README: all listed values are machine-learned estimates of what the stated method would give and should not be cited as calculations or measurements. Some random noise has been added.

Checked the ML-HSE06 defect binding energy (pair and separate parts all uncharged, positive means bound) for a single vanadium adatom and one B atom adsorbed on the sheet side by side in ML MoSe2 and got 1.8 eV.
Within ML-HSE06, the association energy (neutral defects, isolated defects minus complex) for substitutional silver on the scandium site neighboring an oxygen interstitial in C-type Sc<sub>2</sub>O<sub>3</sub> comes to 0.4 eV.
For interstitial molybdenum next to interstitial hafnium (Mo_i–Hf_i) in wurtzite GaN (No. 186), we find the ML-HSE06 pair binding energy (positive means attraction) for neutral pair from neutral constituents to be 2.1 eV.
If you need the association energy for neutral pair from neutral constituents (energy released on pairing) for B on W's site next to H on Se's site in 2H-WSe2 (P63/mmc), ML-HSE06 gives about 1.3 eV.
Here the pair binding strength (energy by which the neutral pair lies below its separate neutral constituents) for a complex of the P_Mo substitutional defect and an extra Al atom on the monolayer at nearest-neighbour separation in ML MoTe2 is given by ML-HSE06 as 3.5 eV.
With ML-HSE06, the E_bind (energy cost of separating the pair) for neutral pair from neutral constituents for the C-N pair (C_i–N_Te) in cubic zinc telluride is about 3.8 eV.
ML-HSE06 | Bi on O's site next to interstitial F in rutile TiO2 (P42/mnm) | complex binding energy (isolated defects minus complex) for neutral pair from neutral constituents | 2.56 eV
